Learned estimates of DFT results for known or invented materials:

When 1L-α-In2Se3 (tetrahedral indium down) supported on iron(100) is calculated with ML-r²SCAN+rVV10, the unrelaxed W_sep is 4.29 J m-2.

We ran ML-DFT (r2SCAN) on a solid solution of tin in copper at a temperature of 700 K and found that its Gibbs free energy of grain boundary segregation is -0.61 eV.